Crystal, Symmetry, Method, Estimated band gap [eV]
Ni1 Se1, "Pnma, #62", ML-HSE06, 0.00